Estimates for ideal, clean interfaces

{"formula": "cubic BaSnO3(110) covered by orthorhombic CaZrO3(100)", "xc": "surrogate r2SCAN+rVV10", "work of separation [J/m²]": 3.1}